Estimated by a model fitted to DFT

estimated HSE06 run on monoclinic HfO2, hafnium atom occupying an oxygen site next to a vacant oxygen site (remark: shallow levels aren't counted) finished: charge transition level (+8/+6) below the conduction band minimum = 4.01 eV
estimated HSE06 run on β-Ga2O3, P occupying one Ga site immediately neighbouring one W atom in place of a host Ga atom (remark: shallow levels aren't counted) finished: depth of the +1/0 level below the CBM = 0.51 eV